Rh0.61Pd0.39 features an ML-estimated bulk modulus of 237 GPa.